ML estimates for materials that may not exist (not first-principles results).

According to ML-r²SCAN, MgAsN2 in Pna2_1 (at T = 300 K) has a κ_lat (c axis) of 26.0 W/(m K).

At the ML-r²SCAN level, CuMgF5 in P21/c (at 300 K) shows a κ_lat (c axis) of 4.7 W/(m K).

According to ML-r²SCAN, Sc2MgPdO6 in P21/c (at 300 K) has a κ_lat (c axis) of 4.6 W/(m K).

According to ML-r2SCAN+U, La2Hf11SiO26 in Pmmm (at T = 300 K) has a κ_lat (c axis) of 2.45 W/(m K).

At the ML-r²SCAN level, Ca3CdON2 in P2_1/m (at T = 300 K) shows a κ_lat (c axis) of 4.4 W/(m K).

According to ML-r²SCAN, Na2GeS3 in P2_1/c (at T = 300 K) has a κ_lat (c axis) of 0.96 W/(m K).

At the ML-r²SCAN level, NaPO3 in R-3 (at T = 300 K) shows a κ_lat (c axis) of 2.92 W/(m K).

At the ML-r2SCAN+U level, V4Fe4Si5O21 in C2/c (at 300 K) shows a κ_lat (c axis) of 4.0 W/(m K).